Approximate values from a learned model (not simulated directly)

[ML-DFT-r2SCAN] GdBiFe2O6 (Pm) (remark: without LO-TO splitting): highest phonon wavenumber at q = 0 (without LO–TO splitting) = 653 cm^-1
[ML-r2SCAN+U] La₄Br₃N₂Cl₃ (Pmmm) (remark: without LO-TO splitting): highest phonon wavenumber at q = 0 (without LO–TO splitting) = 589 cm^-1
[ML-DFT-r2SCAN] CuPd3Th2S8 (C2/m) (remark: without LO-TO splitting): highest phonon wavenumber at q = 0 (without LO–TO splitting) = 386 cm^-1
[ML-r2SCAN+U] YInTeO₆ (P312) (remark: without LO-TO splitting): highest phonon wavenumber at q = 0 (without LO–TO splitting) = 706 cm^-1